A fitted model's guesses for real and hypothetical materials:

We ran ML-r2SCAN on AgMg5Hf6 in C2/m, #12 and found that its spectral reflectance R(λ) at 550 nm is 58.2 %.